{"compound": "a-Ga24Se36S40 (at.%)", "method": "ML-r2SCAN+D3", "remark": "a learned potential made the glass", "predicted Eg (without band tails) [eV]": 1.38}
{"compound": "a-As28Te72 (at.%)", "method": "ML-r2SCAN+D3", "remark": "a learned potential made the glass", "predicted Eg (without band tails) [eV]": 0.92}
{"compound": "amorphous Si54La41Ti5 oxynitride with 33% N", "method": "ML-HSE06", "remark": "a learned potential made the glass", "predicted Eg including tail states [eV]": 3.82}
{"compound": "a-Ga4Ge11Se56S29 (at.%)", "method": "ML-HSE06", "remark": "a learned potential made the glass", "predicted Eg (without band tails) [eV]": 2.36}
{"compound": "a-As21Sb21Te5Se53 (at.%)", "method": "ML-r2SCAN+D3", "remark": "a learned potential made the glass", "predicted Eg (without band tails) [eV]": 1.46}
{"compound": "a-Si0.44Y0.39Ta0.17O1.42N0.31", "method": "ML-r2SCAN", "remark": "a learned potential made the glass", "predicted Eg including tail states [eV]": 3.30}
{"compound": "amorphous Ge32Ga11Se57", "method": "ML-HSE06", "remark": "a learned potential made the glass", "predicted Eg (without band tails) [eV]": 2.14}
{"compound": "a-Ge7Si43Se50 (at.%)", "method": "ML-HSE06", "remark": "a learned potential made the glass", "predicted Eg (without band tails) [eV]": 2.34}